These calculated values have been blurred a little, so none is exact

{"compound": "sinoite (disilicon dinitride oxide)", "system": "complex formed by an aluminum-for-silicon substitution and a carbon-for-nitrogen substitution (Al_{Si}–C_{N})", "method": "approximate hybrid DFT (HSE06)", "remark": "the host may rearrange around Al_Si–C_N(+2)", "trap level E_t − E_v (0/2+) [eV]": 0.97}